Surrogate-model predictions for possibly hypothetical materials:

Calculations on two-layer SiHSe with ML-r2SCAN+rVV10 (remark: this method failed a lab check) yield a work of adhesion (W_ad) of 0.196 J/m^2.
With ML-r2SCAN with hybrid band edges, we obtain for the InAs/amorphous In0.7Ti0.3O1.65 interface (remark: a learned potential made the glass; this method failed a lab check) a conduction band offset (In0.7Ti0.3O1.65 relative to InAs) of 1.10 eV.